Properties predicted by machine learning for known or invented materials

ML-r2SCAN meta-GGA run on ordered Rb0.5Li0.5NO3 [P-4m2] (remark: without LO-TO splitting) finished: highest zone-center phonon = 1448 cm⁻¹
ML-r2SCAN meta-GGA run on CsZnF3 [R-3] (remark: without LO-TO splitting) finished: highest zone-center phonon = 447 cm⁻¹
ML-r2SCAN meta-GGA run on ErOF [P4/nmm] (remark: without LO-TO splitting) finished: highest zone-center phonon = 553 cm⁻¹
ML-r²SCAN+rVV10 run on BiCu2InSe4 [I-42m] (remark: without LO-TO splitting) finished: highest zone-center phonon = 205 cm⁻¹
ML-r2SCAN meta-GGA run on TiAs2O7 [R3] (remark: without LO-TO splitting) finished: highest zone-center phonon = 1013 cm⁻¹
ML-r²SCAN+U run on AlBaTcO6 [P42nm] (remark: without LO-TO splitting) finished: highest zone-center phonon = 859 cm⁻¹
ML-r²SCAN+U run on KNiH3 [Pm-3m] (remark: without LO-TO splitting) finished: highest zone-center phonon = 1340 cm⁻¹
ML-r²SCAN+U run on AcMn3Cr4O12 [Im-3] (remark: without LO-TO splitting) finished: highest zone-center phonon = 665 cm⁻¹
ML-r2SCAN meta-GGA run on Rb2CaThS4 [P2/m] (remark: without LO-TO splitting) finished: highest zone-center phonon = 301 cm⁻¹
ML-r2SCAN meta-GGA run on Sn5Bi5P3Se5N2 [P4mm] (remark: without LO-TO splitting) finished: highest zone-center phonon = 591 cm⁻¹
ML-r2SCAN meta-GGA run on Cr3Mo [P4/mmm] (remark: without LO-TO splitting) finished: highest zone-center phonon = 307 cm⁻¹
ML-r²SCAN+rVV10 run on Ba3MnNpS6 [R-3c] (remark: without LO-TO splitting) finished: highest zone-center phonon = 307 cm⁻¹
ML-HSE06 hybrid DFT run on HgAl2Ge2Se6 [P-31m] (remark: without LO-TO splitting) finished: highest zone-center phonon = 414 cm⁻¹
ML-r²SCAN+rVV10 run on C2H8Br2MnN4O2 [Iba2] (remark: without LO-TO splitting) finished: highest zone-center phonon = 3775 cm⁻¹
ML-r²SCAN+rVV10 run on Mg4ZnHgSe6 [P2] (remark: without LO-TO splitting) finished: highest zone-center phonon = 312 cm⁻¹
ML-r²SCAN+U run on SrMnO2I [Pmmn] (remark: without LO-TO splitting) finished: highest zone-center phonon = 652 cm⁻¹